Output of a DFT surrogate for real and hypothetical materials (not first-principles results)

MgGeO2 (space group R-3m), As on O's site by ML-HSE06 (remark: further charges may be stable) → transition level above valence band (0/-1) 0.61 eV
BaAu₂O₄ (space group I4₁/a, #88), V_O center by ML-DD-RSH-CAM (remark: further charges may be stable) → transition level above valence band (0/-1) 2.73 eV
Sr₄RhTaO₈ (space group Cmmm, #65), N_O center by ML-r2SCAN with HSE06 band edges (remark: further charges may be stable) → transition level above valence band (0/-1) 1.11 eV
magnesium silicon nitride (space group Pna2₁, #33), Nᵢ center by ML-HSE06 (remark: further charges may be stable) → transition level above valence band (0/-1) 2.69 eV
Y₃FeO₆ (space group Cmc2₁, #36), V_O center by ML-r2SCAN with HSE06 band edges (remark: further charges may be stable) → transition level above valence band (0/-1) 4.05 eV
CsCuS4 (space group P212121), interstitial Cs by ML-HSE06 (remark: further charges may be stable) → transition level above valence band (0/-1) 1.80 eV
CoAs₂O₄ (space group P4₂/mbc, #135), S_As center by ML-HSE06 (remark: further charges may be stable) → transition level above valence band (0/-1) 2.50 eV
Zr₂Pt₂GaSb (space group I4̄2d, #122), P_Sb center by ML-r2SCAN with HSE06 band edges (remark: further charges may be stable) → transition level above valence band (0/-1) 1.46 eV
Be2GeSnAs4 (space group I-4), Al on Ge's site by ML-r2SCAN with HSE06 band edges (remark: further charges may be stable) → transition level above valence band (0/-1) 0.02 eV
Ag₂MgGeS₄ (space group I4̄, #82), Zr_S center by ML-HSE06 (remark: further charges may be stable) → transition level above valence band (0/-1) 2.02 eV
lanthana (space group Pnma, #62), N_O center by ML-r2SCAN with HSE06 band edges (remark: further charges may be stable) → transition level above valence band (0/-1) 2.14 eV
RbCr₃S₅ (space group P6₃/m, #176), Crᵢ center by ML-DD-RSH-CAM (remark: further charges may be stable) → transition level above valence band (0/-1) 2.30 eV
Ba3ZrSi2O9 (space group P21/c), Ta on Zr's site by ML-r2SCAN with HSE06 band edges (remark: further charges may be stable) → transition level above valence band (0/-1) 5.51 eV
Cs₂PdF₆ (space group Fm3̄m, #225), V_F center by ML-r2SCAN with HSE06 band edges (remark: further charges may be stable) → transition level above valence band (0/-1) 4.55 eV
ScZnAsO (space group P4/nmm, #129), Li_Zn center by ML-DD-RSH-CAM (remark: further charges may be stable) → transition level above valence band (0/-1) 0.00 eV
ZrGe₈Si₁₅S₄₈ (space group P1, #1), V_Ge center by ML-r2SCAN+rVV10 with HSE06 band edges (remark: further charges may be stable) → transition level above valence band (0/-1) 1.92 eV
CaCd2BeO4 (space group Immm), Be on Ca's site by ML-r2SCAN with HSE06 band edges (remark: further charges may be stable) → transition level above valence band (0/-1) 2.80 eV
ordered Sr₀.₇₅Ca₀.₂₅O₂ (space group I4/mcm, #140), Ca_Sr center by ML-DD-RSH-CAM (remark: further charges may be stable) → transition level above valence band (0/-1) 5.15 eV
ordered Ga₀.₈₇₅Al₀.₁₂₅P (space group F4̄3m, #216), C_P center by ML-r2SCAN with HSE06 band edges (remark: further charges may be stable) → transition level above valence band (0/-1) 0.04 eV
Ag2MgSiSe4 (space group I-4), Mg on Si's site by ML-r2SCAN with HSE06 band edges (remark: further charges may be stable) → transition level above valence band (0/-1) 0.50 eV
CuHgAuSiS₄ (space group I4̄, #82), N_S center by ML-r2SCAN with HSE06 band edges (remark: further charges may be stable) → transition level above valence band (0/-1) 0.39 eV
Ca₂Si₅N₈ (space group Pmn2₁, #31), Nᵢ center by ML-HSE06 (remark: further charges may be stable) → transition level above valence band (0/-1) 2.29 eV
ZnGa₂SiN₄ (space group Pmn2₁, #31), Nᵢ center by ML-HSE06 (remark: further charges may be stable) → transition level above valence band (0/-1) 2.76 eV
alpha-Ge$_{3}$N$_{4}$, Nd incorporated on the Ge sublattice by ML-r2SCAN with HSE06 band edges (remark: further charges may be stable; 4f levels left out) → transition level above valence band (0/-1) 1.04 eV
AgCuCdSiSe₄ (space group I4̄, #82), V_Cu center by ML-r2SCAN with HSE06 band edges (remark: further charges may be stable) → transition level above valence band (0/-1) 0.05 eV
Nb₃Sb₂Te₅ (space group I4̄3m, #217), F_Te center by ML-r2SCAN with HSE06 band edges (remark: further charges may be stable) → transition level above valence band (0/-1) 0.96 eV
HgAsS₃ (space group P2₁/c, #14), V_As center by ML-r2SCAN+rVV10 with HSE06 band edges (remark: further charges may be stable) → transition level above valence band (0/-1) 1.43 eV
aluminum antimonide (space group F4̄3m, #216), Ca_Al center by ML-r2SCAN+rVV10 with HSE06 band edges (remark: further charges may be stable) → transition level above valence band (0/-1) 0.15 eV
Ag₆NbVTe₈ (space group P31m, #157), Nb_Ag center by ML-r2SCAN+rVV10 with HSE06 band edges (remark: further charges may be stable) → transition level above valence band (0/-1) 1.01 eV
Bi2ClF5 (space group P21/m), interstitial H by ML-DD-RSH-CAM (remark: further charges may be stable) → transition level above valence band (0/-1) 5.24 eV
Bi4Ta2O11 (space group P-1), Mo on Ta's site by ML-r2SCAN with HSE06 band edges (remark: further charges may be stable) → transition level above valence band (0/-1) 3.06 eV
Ca₂MgO₃ (space group P3̄m1, #164), Na_Mg center by ML-r2SCAN with HSE06 band edges (remark: further charges may be stable) → transition level above valence band (0/-1) 0.99 eV